ML-HSE06 gives Li on Cu's site in Li2CuVS4 (P-42m) (remark: further charges may be stable) a (+/0) charge transition level above the VBM of 0.0 eV.
ML-r2SCAN gives Y₄Ru₄O₁₃F (Imm2, orthorhombic) a G of 86 GPa.
ML-r²SCAN with HSE06 band edges gives InGaP₂ (110) covered by Pt₃In (remark: this method failed a lab check) an n-type barrier height of 0.9 eV.
ML-r²SCAN with HSE06 band edges gives C on Si's site in SiC (Cmc21) (remark: further charges may be stable) a (+/0) charge transition level above the VBM of 0.4 eV.
ML-LDA gives the (210) surface of Hg3Sb8N9 (P2/c) a surface energy σ of 0.3 J/m^2.
ML-HSE06 predicts that the point defect V_{S} in Ce₃SbS₃ (C2/m, monoclinic) (remark: further charges may be stable) has a (0/-) charge transition level above the VBM of 1.0 eV.
ML-HSE06 gives the (112̄0) facet of ordered Hg₀.₅Cd₀.₅Se (P3m1, trigonal) (from the bulk band edges) a valence band maximum below the vacuum level of 5.9 eV.
ML-r2SCAN gives In₄BiS₈ (F4̄3m, cubic) a G of 10 GPa.
ML-HSE06 gives NaAgAu2Ti2O6 (C2/m) an estimated energy band gap of 2.0 eV.
ML-r²SCAN+rVV10 gives Na₄TeBr₂ (I4̄2d, tetragonal) a hole effective mass m_p* of 2.2 m₀.
ML-r²SCAN+rVV10 gives the (101̄) facet of Ba₂Er₃Te₆ (C2/m, monoclinic) a WF of 3.0 eV.
ML-r2SCAN predicts that the (01-12) surface of CaLa2Rh9 (R-3m) has a surface energy σ of 1.7 J/m^2.
ML-HSE06 predicts that Al₂Te₅ (I4/m, tetragonal) has an ε_∞ of 11.
ML-HSE06 predicts that Ca₂Nb₃CoN₅ (P1, triclinic) has an estimated energy band gap of 0.0 eV.
ML-r2SCAN predicts that the (10-12) surface of TaMn2 (P63/mmc) has a r²SCAN ΔE_ads(H) of -0.9 eV.
ML-r²SCAN+rVV10 with HSE06 band edges gives a Ba₄Sb₂O (001) [I4/mmm]/Th₃P₄ (100) [I4̄3d] heterostructure a band offset VBM(Ba₄Sb₂O) − VBM(Th₃P₄) of 0.2 eV.